Machine-learning estimates, not calculations

Interstitial copper (Cu(i)) diffusion in stannic oxide [P42/mnm, No. 136] (rutile, charge state +3) was studied in ML-HSE, where its migration barrier equals 0.49 eV.
W migration by the interstitial mechanism in ZnSe [F-43m] (zinc-blende, charge +3) was studied in ML-HSE, where its migration barrier equals 1.42 eV.
Interstitial nickel (Ni(i)) diffusion in zirconium dioxide [P21/c, No. 14] (monoclinic, charge state +1) was studied in ML-predicted HSE, where its migration barrier equals 2.47 eV.
Interstitial vanadium diffusion in zirconium orthosilicate [I41/amd, No. 141] (zircon-type, charge state +2) was studied in estimated r²SCAN, where its migration barrier equals 0.88 eV.
Within surrogate r²SCAN, Ba migration by the vacancy mechanism in SiC [F-43m] (3C, on Si's site, paired with a vacancy of Si, charge +2) is found to have a migration barrier of 5.92 eV.
Within surrogate r²SCAN, diffusion of beryllium-site phosphorus via beryllium vacancies in beryllia [P63mc, No. 186] (wurtzite, charge state +1) is found to have a migration barrier of 2.85 eV.
Within estimated r²SCAN, interstitial palladium (Pd(i)) diffusion in yttrium trifluoride [Pnma, No. 62] (orthorhombic, charge state +2) is found to have a migration barrier of 1.85 eV.